formula; symmetry; system; method; result
Sr6GeSe5S2; C2/m; at 300 K; ML-r2SCAN+rVV10; phonon thermal conductivity of the isotopically pure crystal 1.7 W m⁻¹ K⁻¹
potassium thioarsenite; #198; -; ML-r2SCAN+rVV10; lattice contribution to the thermal conductivity at 300 K (directional average, single isotope per element, r2SCAN + BTE) 0.5 W m⁻¹ K⁻¹
Ba3NiPtO6; C2/c; at 300 K; ML-DFT-r2SCAN; phonon thermal conductivity of the isotopically pure crystal 3.2 W m⁻¹ K⁻¹
MgBi2Se4; #91; -; ML-r2SCAN+rVV10; lattice contribution to the thermal conductivity at 300 K (directional average, single isotope per element, r2SCAN + BTE) 1.2 W m⁻¹ K⁻¹
Sc3KCs2F12; #166; at 300 K; ML-DFT-r2SCAN; phonon thermal conductivity of the isotopically pure crystal 1.0 W m⁻¹ K⁻¹
ZnSrAsH; #186; at 300 K; ML-DFT-r2SCAN; phonon thermal conductivity of the isotopically pure crystal 6 W m⁻¹ K⁻¹
VFeLi2O4; #119; at 300 K; ML-r2SCAN+U+rVV10; phonon thermal conductivity of the isotopically pure crystal 10 W m⁻¹ K⁻¹
YAlN2; R-3m; temperature: 300; ML-r2SCAN+rVV10; lattice contribution to the thermal conductivity at 300 K (directional average, single isotope per element, r2SCAN + BTE) 11 W m⁻¹ K⁻¹
Ba2AsF; #166; at 300 K; ML-DFT-r2SCAN; phonon thermal conductivity of the isotopically pure crystal 1.7 W m⁻¹ K⁻¹
Ga5P3Se3; #25; at 300 K; ML-DFT-r2SCAN; phonon thermal conductivity of the isotopically pure crystal 13 W m⁻¹ K⁻¹
Zn5Si2P6; #12; -; ML-DFT-r2SCAN; lattice contribution to the thermal conductivity at 300 K (directional average, single isotope per element, r2SCAN + BTE) 5 W m⁻¹ K⁻¹
Mo2GaInO8; #164; -; ML-r2SCAN+rVV10; lattice contribution to the thermal conductivity at 300 K (directional average, single isotope per element, r2SCAN + BTE) 1.2 W m⁻¹ K⁻¹
CaP2; #14; at 300 K; ML-DFT-r2SCAN; phonon thermal conductivity of the isotopically pure crystal 2.1 W m⁻¹ K⁻¹
Ti3Sr2Se4O4; #1; at 300 K; ML-DFT-r2SCAN; phonon thermal conductivity of the isotopically pure crystal 2.0 W m⁻¹ K⁻¹
V2Ni2CuLiO8; #12; at 300 K; ML-r2SCAN+rVV10; phonon thermal conductivity of the isotopically pure crystal 5 W m⁻¹ K⁻¹
AlGa2Se2S2; #194; at 300 K; ML-r2SCAN+rVV10; phonon thermal conductivity of the isotopically pure crystal 16 W m⁻¹ K⁻¹